Surrogate-model predictions

Crystal; Method; Remark; Work of separation [J/m²]
hexagonal TaB₂ (0001)/hexagonal RhTe (101̄0) interface; ML-r2SCAN+rVV10; -; 3.57
rhombohedral LiRhO₂ (0001)/cubic GaP (110) interface; ML-r2SCAN+rVV10; -; 0.55
hexagonal Lu (0001)/orthorhombic V₆Si₅ (011) interface; ML-r2SCAN+rVV10; -; 3.53
orthorhombic BaCu₂S₂ (101)/hexagonal YSF (0001) interface; ML-r2SCAN+rVV10; -; 1.24
C2/c Y2GeO5(20-1) on Cmcm CaSO4(001); ML-r2SCAN+rVV10; -; 1.03
trigonal HfTe₂ (0001)/orthorhombic GdAlO₃ (110) interface; ML-r2SCAN+rVV10; this method failed a lab check: work of separation; 0.3
Fm-3m TiC(100) on Fm-3m Xe(111); ML-r2SCAN+rVV10; this method failed a lab check: work of separation; 0.18
cubic HoRh (100)/cubic ZnSe (110) interface; ML-r2SCAN+rVV10; this method failed a lab check: work of separation; 2.08
orthorhombic LaOS (201)/cubic Ge (100) interface; ML-r2SCAN+rVV10; -; 1.32
LaInO₃ (001) (orthorhombic perovskite structure) with a Ce (111) overlayer; ML-r2SCAN+rVV10; this method failed a lab check: a work of adhesion's change between two substrates; 3.29
cubic BaMoO₃ (110)/cubic Sc₃InN (100) interface; ML-r2SCAN+rVV10; -; 2.17
cubic YRh₂ (111)/rhombohedral NdAlO₃ (0001) interface; ML-r2SCAN+rVV10; this method failed a lab check: work of separation; 2.1